Provenance: each value below was estimated by a machine-learned model emulating the named method, and none was calculated or measured. Some random noise has been added.

Result for a platinum–carbon defect pair (Pt(Si)–C(Si)) in silicon (Si), surrogate HSE06 level, E_bind for neutral defects (positive if bound): about 0.5 eV.
The table lists the surrogate HSE06 complex binding energy for neutral defects (isolated defects minus complex) for Se_Ge-Na_i in zinc blende SiGe (No. 216, alloy with ordered site occupancy) as 0.51 eV.
Entry for a vacancy with one S and two Al on neighbouring lattice sites in Ge: surrogate HSE06 full dissociation energy (cost of separating the cluster into a vacancy and individual dopants, all neutral) = 3.07 eV.
Using surrogate HSE06, we find that the total binding energy (energy released on assembling the neutral cluster from isolated neutral defects) for the B2In2V cluster in diamond cubic silicon is about 4.6 eV.
The short answer is that the surrogate HSE06 pair binding energy (positive = bound) for neutral pair from neutral constituents for Mo on Si's site next to Na on Si's site in diamond cubic Si (Fd-3m) is 1.6 eV.
With surrogate HSE06, the interstitial trapping energy for the complex formed when a single Fe interstitial joins a vacancy decorated with one P on adjacent substitutional sites in diamond-cubic Ge (Fd-3m) (remark: all defects neutral) is about 4.10 eV.
The predicted E$_b$ (neutral defects, isolated defects minus complex) for the Li interstitial paired with a substitutional In dopant in diamond cubic elemental silicon, using surrogate HSE06, is 1.4 eV.
In surrogate HSE06, the Eb for neutral defects (isolated defects minus complex) associated with the Zn_{i}-W_{Ge} associate in zinc-blende Si0.5Ge0.5 (atomically ordered alloy) is 2.0 eV.
For the Al2C2V cluster in Si-I, the surrogate HSE06 cluster binding energy (isolated neutral vacancy and dopants minus the neutral cluster) is 2.5 eV.
For a defect pair of a substitutional Ta impurity at the Si site and a substitutional F impurity at the Si site (Ta_Si–F_Si) in zinc-blende Si0.5Ge0.5 (chemically ordered alloy), the surrogate HSE06 binding energy (positive if bound) for neutral defects is 1.7 eV.
